Surrogate-model predictions

estimated HSE06 gives Fe migration by the vacancy mechanism in ZnTe (F-43m) (zinc-blende, on Zn's site, paired with a vacancy of Zn, charge -2) a migration barrier of 1.37 eV.

surrogate r²SCAN gives F migration by the interstitial mechanism in Al2O3 (C2/m) (θ-phase, charge +1) a migration barrier of 1.31 eV.

ML-estimated r²SCAN gives P diffusing interstitially in rock-salt magnesium oxide (q = +1) a migration barrier of 1.46 eV.

ML-predicted r²SCAN predicts that Lu diffusing interstitially in cuprite cuprous oxide (q = +1) has a migration barrier of 0.47 eV.

ML-HSE06 gives Ru diffusing interstitially in 3C-silicon carbide (q = +1) a migration barrier of 2.26 eV.

ML-HSE06 predicts that H diffusing interstitially in zinc-blende boron arsenide (q = -1) has a migration barrier of 1.15 eV.

ML-estimated r²SCAN gives Se diffusing interstitially in rhombohedral lanthanum aluminate (q = +2) a migration barrier of 1.68 eV.

ML-r²SCAN gives W diffusing interstitially in zinc-blende gallium phosphide (q = +6) a migration barrier of 2.5 eV.

ML-predicted r²SCAN gives W migration by the interstitial mechanism in GeO2 (P3121) (α-quartz, charge +1) a migration barrier of 1.2 eV.

surrogate r²SCAN predicts that Hf diffusing interstitially in zinc-blende gallium arsenide (q = +4) has a migration barrier of 2.31 eV.

ML-predicted r²SCAN predicts that the Re–vacancy pair moving on the Zr sublattice in tetragonal zirconia (q = -3) has a migration barrier of 3.46 eV.

ML-estimated r²SCAN predicts that the O–vacancy pair moving on the N sublattice in wurtzite aluminum nitride (q = 0) has a migration barrier of 4.92 eV.

surrogate r²SCAN gives As migration by the vacancy mechanism in Pt (Fm-3m) (fcc, on Pt's site, paired with a vacancy of Pt) a migration barrier of 0.98 eV.

surrogate HSE06 predicts that vanadium diffusing interstitially in diamond-cubic carbon (q = +2) has a migration barrier of 2.41 eV.

surrogate r²SCAN gives He diffusing interstitially in bixbyite indium oxide (q = +2) a migration barrier of 1.09 eV.

ML-r²SCAN gives C migration by the vacancy mechanism in Ge (Fd-3m) (diamond-cubic, on Ge's site, paired with a vacancy of Ge, charge +2) a migration barrier of 2.11 eV.